Estimates for ideal, clean interfaces

- orthorhombic Pd7Se4(110)/rhombohedral AgScO2(0001) stack: estimated r2SCAN+rVV10 (remark: this method failed a lab check: work of separation) separation work 1.84 J/m2
- bcc V(100)/cubic Sc3InN(100) stack: estimated r2SCAN+rVV10 separation work 2.89 J/m2
- orthorhombic SrNbO3(010)/cubic LaRu2(100) stack: estimated r2SCAN+rVV10 separation work 3.22 J/m2
- tetragonal BaNb4O6(001)/face-centered cubic Ni(111) stack: estimated r2SCAN+rVV10 separation work 1.91 J/m2
- NaCl-type LaBi(100)/perovskite Ti3AlN(100) stack: estimated r2SCAN+rVV10 separation work 1.44 J/m2
- tetragonal Zr3Ge(100)/cubic Si(100) stack: estimated r2SCAN+rVV10 (remark: this method failed a lab check: work of separation) separation work 3.56 J/m2
- Mg(0001) on V-ended V3Si(111) (A15 structure): estimated r2SCAN+rVV10 (remark: this method has passed no lab check, and failed one on pairs that react) ideal work of separation (W_sep) 2.3 J/m2
- trigonal ZrTe2(0001)/tetragonal Ta2Se(001) stack: estimated r2SCAN+rVV10 separation work 0.42 J/m2
- Pa-3 PdSb2(110) on I-42d AgInSe2(101): estimated r2SCAN+rVV10 (remark: this method failed a lab check: work of separation) separation work 0.88 J/m2
- Fdd2 TiP2S6(100) on Fm-3m MgSe(100): estimated r2SCAN+rVV10 separation work 0.19 J/m2
- hexagonal Cr2AlC(0001)/cubic CaO(100) stack: estimated r2SCAN+rVV10 (remark: this method failed a lab check: work of separation) separation work 1.06 J/m2
- Fm-3m Au(110) on R3m CsGeI3(11-20): estimated r2SCAN+rVV10 (remark: this method failed a lab check: work of separation) separation work 0.63 J/m2
- cubic Ar(111)/trigonal AlPO4(0001) stack: estimated r2SCAN+rVV10 separation work 0.2 J/m2
- orthorhombic NbB(010)/cubic RuSi(110) stack: estimated r2SCAN+rVV10 (remark: this method failed a lab check: work of separation) separation work 4.77 J/m2
- tetragonal SrS2(112)/orthorhombic BaZnF4(010) stack: estimated r2SCAN+rVV10 separation work 0.88 J/m2
- Ta(110)/andalusite-structured Al2SiO5(101) interface: estimated r2SCAN+rVV10 (remark: this method failed a lab check: a work of adhesion's change between two substrates) ideal work of separation (W_sep) 1.57 J/m2
- P63/mmc Tl(10-10) on Im-3m Na(110): estimated r2SCAN+rVV10 separation work 0.8 J/m2
- α-Al(100)/tetragonal TaAs(001) stack: estimated r2SCAN+rVV10 separation work 3.98 J/m2
- fcc Rh(111)/tetragonal BaHI(001) stack: estimated r2SCAN+rVV10 (remark: this method failed a lab check: work of separation) separation work 0.88 J/m2
- anti-ThCr2Si2-type Gd2BiO2(103)/cubic NbC(100) stack: estimated r2SCAN+rVV10 separation work 1.48 J/m2
- orthorhombic MgGeN2(100)/rhombohedral CsICl2(11-20) stack: estimated r2SCAN+rVV10 separation work 0.75 J/m2
- L12 ThRh3(111)/body-centered tetragonal In(101) stack: estimated r2SCAN+rVV10 separation work 2.84 J/m2
- tetragonal BaNb7O9(001)/rock-salt MgO(100) stack: estimated r2SCAN+rVV10 (remark: this method failed a lab check: work of separation) separation work 1.76 J/m2
- Ni(111) on Li2O(110) (antifluorite structure): estimated r2SCAN+rVV10 (remark: this method failed a lab check: a work of adhesion's change between two substrates) ideal work of separation (W_sep) 1.37 J/m2
- tetragonal Ta2Ni(211)/rock-salt InTe(110) stack: estimated r2SCAN+rVV10 separation work 2.31 J/m2
- orthorhombic ScGe(111)/orthorhombic HfSi(210) stack: estimated r2SCAN+rVV10 separation work 2.36 J/m2
- hexagonal Ti(0001)/orthorhombic YGe(001) stack: estimated r2SCAN+rVV10 separation work 2.76 J/m2
- SnSe(010) [Cmcm]/orthorhombic Sr2Nb2O7(010) stack: estimated r2SCAN+rVV10 separation work 0.39 J/m2
- hexagonal WB2(0001)/cubic ZrO2(110) stack: estimated r2SCAN+rVV10 (remark: this method failed a lab check: work of separation) separation work 2.24 J/m2
- hexagonal Nb2AlC(0001)/hexagonal AuSn(10-10) stack: estimated r2SCAN+rVV10 separation work 3.06 J/m2
- fcc Cu(100)/rhombohedral Ge4As2Te7(0001) stack: estimated r2SCAN+rVV10 (remark: this method failed a lab check: work of separation) separation work 1.28 J/m2
- hcp Os(0001)/cubic Nb3Sn(111) stack: estimated r2SCAN+rVV10 separation work 4.77 J/m2